Estimated by a model fitted to DFT

ML-r2SCAN+rVV10 gives trigonal TiTe2(0001) grown on hexagonal AuSn(0001) an interfacial work of separation of 0.88 J/m².

ML-r2SCAN+rVV10 gives cubic LaSn3(110) grown on cubic Ta3Al2C(100) an interfacial work of separation of 2.57 J/m².

ML-r2SCAN+rVV10 predicts that orthorhombic AgCu2PS4(010) grown on orthorhombic Cu3PSe4(010) has an interfacial work of separation of 0.76 J/m².

ML-r2SCAN+rVV10 predicts that hexagonal YbSi2(10-11) grown on orthorhombic Ru5Si3(110) has an interfacial work of separation of 3.76 J/m².

ML-r2SCAN+rVV10 predicts that hexagonal WC(11-20) grown on trigonal Se(10-10) (remark: this method failed a lab check: work of separation) has an interfacial work of separation of 2.81 J/m².

ML-r2SCAN+rVV10 predicts that NbC(001) (rock salt structure) covered by Y(0001) (remark: this method has passed no lab check, and failed one on pairs that react) has an interfacial work of separation of 2.86 J/m².

ML-r2SCAN+rVV10 predicts that hexagonal Be(0001) grown on tetragonal FePt(001) has an interfacial work of separation of 4.58 J/m².

ML-r2SCAN+rVV10 gives cubic TiIr3(110) grown on rhombohedral CuRhO2(10-14) (remark: this method failed a lab check: work of separation) an interfacial work of separation of 3.34 J/m².

ML-r2SCAN+rVV10 predicts that tetragonal FeNi(001) grown on cubic CdS(110) (remark: this method failed a lab check: work of separation) has an interfacial work of separation of 1.79 J/m².

ML-r2SCAN+rVV10 gives Cmcm Hf3AlN(001) on P63/mmc Zr(0001) an interfacial work of separation of 3.89 J/m².

ML-r2SCAN+rVV10 predicts that Rh(001) on MoSi2(110) (molybdenum disilicide structure) (remark: this method has passed no lab check, and failed one on pairs that react) has an interfacial work of separation of 5.12 J/m².

ML-r2SCAN+rVV10 predicts that tetragonal RuO2(110) grown on cubic MgRh2O4(100) (remark: this method failed a lab check: work of separation) has an interfacial work of separation of 3.23 J/m².